Surrogate-model predictions

{"compound": "silicon", "system": "Au substituting for Si and substitutional Ag on the Si site on neighbouring sites", "method": "estimated HSE06", "complex binding energy, Ag_Si(0) + Au_Si(+1) → Ag_Si–Au_Si(+1) [eV]": 1.63}